According to ML-r2SCAN meta-GGA, non-crystalline W$_{26}$Y$_{74}$ (remark: a learned potential made the glass; the modulus is about 15% above a fully relaxed glass's) has an elastic modulus (E) of 47 GPa.

At the ML-r2SCAN+rVV10 level, Sc$_{0.62}$Nb$_{0.38}$O$_{1.88}$ glass (remark: a learned potential made the glass) shows an elastic modulus (E) of 115 GPa.

At the ML-r2SCAN+rVV10 level, amorphous Al60Nb16Y12Hf12 oxide (remark: a learned potential made the glass) shows an elastic modulus (E) of 137 GPa.

At the ML-r2SCAN+rVV10 level, S$_{27}$Se$_{73}$ glass (remark: a learned potential made the glass) shows an elastic modulus (E) of 11 GPa.